Estimates for ideal, clean interfaces

Calculations on R-3m PdCoO2(01-12) on P63/mcm Y5Si3(10-10) with estimated r²SCAN+rVV10 yield a separation work of 3.36 J m⁻². Calculations on I4/mmm WSi2(001) on R-3m KPrTe2(10-14) with estimated r²SCAN+rVV10 (remark: this method failed a lab check: work of separation) yield a separation work of 0.98 J m⁻². With estimated r²SCAN+rVV10, we obtain for the Ta(110)/Sn-terminated SrSnO3(010) interface (remark: this method failed a lab check: a work of adhesion's change between two substrates) an ideal work of separation (W_sep) of 3.89 J m⁻². Calculations on D0a TaNi3(010) covered by cubic LaMg2(110) with estimated r²SCAN+rVV10 yield a separation work of 3.59 J m⁻². With estimated r²SCAN+rVV10, we obtain for fcc Pd(111) covered by monoclinic Pt5Se4(001) a separation work of 2.17 J m⁻². Calculations on cubic Mo3Ga(100) covered by orthorhombic ZrSi(010) with estimated r²SCAN+rVV10 yield a separation work of 3.41 J m⁻². Calculations on cubic YNiBi(110) covered by fcc Th(111) with estimated r²SCAN+rVV10 (remark: this method failed a lab check: work of separation) yield a separation work of 2.16 J m⁻². Calculations on tetragonal LiOH(001) covered by tetragonal FePd(001) with estimated r²SCAN+rVV10 (remark: this method failed a lab check: work of separation) yield a separation work of 0.63 J m⁻². Calculations on tetragonal Cs2HgO2(101) covered by fluorite CaF2(111) with estimated r²SCAN+rVV10 yield a separation work of 0.18 J m⁻². With estimated r²SCAN+rVV10, we obtain for Fd-3m ZnCr2O4(100) on P-4m2 AlInP2(001) [zincblende (100)] a separation work of 2.19 J m⁻². With estimated r²SCAN+rVV10, we obtain for tetragonal Hf2Si(211) covered by cubic ScSb(100) a separation work of 1.94 J m⁻². Calculations on Fd-3m MgAl2O4(100) on I-4 ZnIn2Se4(001) with estimated r²SCAN+rVV10 yield a separation work of 1.07 J m⁻². Calculations on P21/c Co2Al9(001) on Pnnm FeAs2(101) with estimated r²SCAN+rVV10 (remark: this method failed a lab check: work of separation) yield a separation work of 2.81 J m⁻². With estimated r²SCAN+rVV10, we obtain for tetragonal Y2BiO2(103) covered by hexagonal Pt2B(0001) a separation work of 2.19 J m⁻². Calculations on hexagonal Pt2B(0001) covered by cubic LuMg(100) with estimated r²SCAN+rVV10 yield a separation work of 4.37 J m⁻². With estimated r²SCAN+rVV10, we obtain for cubic YPo(100) covered by WC-type MoP(10-10) a separation work of 2.66 J m⁻². Calculations on C2/m ZnV2O6(001) on P42/mnm TiO2(100) with estimated r²SCAN+rVV10 yield a separation work of 0.74 J m⁻². With estimated r²SCAN+rVV10, we obtain for P42/mnm Ti2N(110) on P4/mmm NbRu(111) a separation work of 4.74 J m⁻². Calculations on trigonal BaMg2P2(0001) covered by C15 LuIr2(100) with estimated r²SCAN+rVV10 (remark: this method failed a lab check: work of separation) yield a separation work of 2.27 J m⁻². Calculations on cubic Si(110) covered by bcc Li(110) with estimated r²SCAN+rVV10 (remark: this method failed a lab check: work of separation) yield a separation work of 2.48 J m⁻². With estimated r²SCAN+rVV10, we obtain for tetragonal CuAu(101) covered by hexagonal Nb2GaC(0001) a separation work of 3.87 J m⁻². Calculations on orthorhombic AlGaN2(110) [wurtzite (10-10)] covered by tetragonal RbAlF4(100) with estimated r²SCAN+rVV10 yield a separation work of 1.2 J m⁻². Calculations on L12 NbRh3(111) covered by hexagonal ZrNi3(0001) with estimated r²SCAN+rVV10 yield a separation work of 5.44 J m⁻². Calculations on Pnma Ca2Si(001) on Pnnm RuP2(010) with estimated r²SCAN+rVV10 yield a separation work of 1.74 J m⁻². With estimated r²SCAN+rVV10, we obtain for hexagonal WS2(0001) covered by rock-salt TbAs(100) (remark: this method failed a lab check: work of separation) a separation work of 0.42 J m⁻². Calculations on ferroelectric orthorhombic ZrO2(110) covered by hexagonal WC(10-10) with estimated r²SCAN+rVV10 (remark: this method failed a lab check: work of separation) yield a separation work of 1.51 J m⁻². With estimated r²SCAN+rVV10, we obtain for CsCl-type NdZn(111) covered by cubic ZrRu(110) a separation work of 2.89 J m⁻². With estimated r²SCAN+rVV10, we obtain for cubic ScSb(100) covered by cubic Ti2C(110) a separation work of 2.11 J m⁻². Calculations on hexagonal NiAs(10-10) covered by hexagonal V2AlC(0001) with estimated r²SCAN+rVV10 yield a separation work of 3.68 J m⁻². With estimated r²SCAN+rVV10, we obtain for C15 YNi2(111) covered by hexagonal Re(0001) a separation work of 3.65 J m⁻². With estimated r²SCAN+rVV10, we obtain for R-3m B6P(10-11) on Fm-3m RbI(110) a separation work of 0.74 J m⁻². With estimated r²SCAN+rVV10, we obtain for tetragonal CuGaSe2(103) covered by tetragonal MoO2(100) (remark: this method failed a lab check: work of separation) a separation work of 0.9 J m⁻².